LiNi2Fe3O4(YO3)2 [Pbam]
functional: ML-r²SCAN+U
Young's modulus: 205 GPa

CuInGa5 [P4/mmm]
functional: ML-r2SCAN meta-GGA
Young's modulus: 26.1 GPa

monoclinic Ti$_2$Co$_5$Li$_4$O$_{12}$ [P2$_1$, #4]
functional: ML-r²SCAN+U
Young's modulus: 202 GPa

tetragonal Co$_5$RuLa [P4/mmm, #123]
functional: ML-r2SCAN meta-GGA
Young's modulus: 115 GPa

monoclinic TaMg$_3$O$_4$ [P2/c, #13]
functional: ML-r²SCAN+U
Young's modulus: 285 GPa

tetragonal AgPdSrSb$_2$ [P4/nmm, #129]
functional: ML-r2SCAN meta-GGA
Young's modulus: 59 GPa

orthorhombic UCr$_7$Ho$_8$O$_{32}$ [I222, #23]
functional: ML-r2SCAN meta-GGA
Young's modulus: 148 GPa

CuInZrSe2S [Cmcm]
functional: ML-r²SCAN+rVV10
Young's modulus: 71 GPa

ZnVNO6 [P-31c]
functional: ML-r2SCAN meta-GGA
Young's modulus: 123 GPa

Mn2Hf2WGe4 [Pnma]
functional: ML-r2SCAN meta-GGA
Young's modulus: 199 GPa

monoclinic Ti$_3$La$_5$Si$_3$P$_2$ [P2, #3]
functional: ML-r2SCAN meta-GGA
Young's modulus: 109 GPa

monoclinic PtIn$_2$Se [P2$_1$/c, #14]
functional: ML-r²SCAN+rVV10
Young's modulus: 65 GPa